Learned estimates of DFT results (not simulated directly).

Within ML-r2SCAN+rVV10, TaAsSe4 in C2/m (at 300 K) is found to have a lattice thermal conductivity at a grain size of 100 nm of 2.27 W m-1 K-1.
Within ML-r2SCAN+U, Fe2Si4Sn4O17 in P1 (at 300 K) is found to have a lattice thermal conductivity at a grain size of 100 nm of 2.41 W m-1 K-1.
Within ML-r2SCAN+U, CdSn2O5 in P21212, orthorhombic (for T = 300 K) is found to have a lattice thermal conductivity at a grain size of 100 nm of 2.40 W m-1 K-1.
CaSi2B2O8 in Pnma (at 300 K) was studied in ML-DFT-r2SCAN, where its lattice thermal conductivity at a grain size of 100 nm equals 4.30 W m-1 K-1.
PrHo3Se6 in P21/m, monoclinic (for T = 300 K) was studied in ML-DFT-r2SCAN, where its lattice thermal conductivity at a grain size of 100 nm equals 1.73 W m-1 K-1.
Within ML-r2SCAN+U, FeCrV(PO4)2F2 in P-1, triclinic (for T = 300 K) is found to have a lattice thermal conductivity at a grain size of 100 nm of 5.3 W m-1 K-1.
Sr4Mg3Mn4CdS12 in I4/mmm, tetragonal (for T = 300 K) was studied in ML-DFT-r2SCAN, where its lattice thermal conductivity at a grain size of 100 nm equals 1.09 W m-1 K-1.
Within ML-DFT-r2SCAN, Sr2LaTaN4 in Pmn21, orthorhombic (for T = 300 K) is found to have a lattice thermal conductivity at a grain size of 100 nm of 4.4 W m-1 K-1.
Ag2MgSnTe4 in Pmm2 (at 300 K) was studied in ML-r2SCAN+rVV10, where its lattice thermal conductivity at a grain size of 100 nm equals 0.68 W m-1 K-1.
Within ML-r2SCAN+rVV10, RbLiCl2 in C2/c, monoclinic (for T = 300 K) is found to have a lattice thermal conductivity at a grain size of 100 nm of 0.63 W m-1 K-1.
Within ML-DFT-r2SCAN, NaDy(SO4)2 in Pnna, orthorhombic (for T = 300 K) is found to have a lattice thermal conductivity at a grain size of 100 nm of 1.45 W m-1 K-1.
Within ML-r2SCAN+rVV10, CuS2O5 in C2/c, monoclinic (for T = 300 K) is found to have a lattice thermal conductivity at a grain size of 100 nm of 1.47 W m-1 K-1.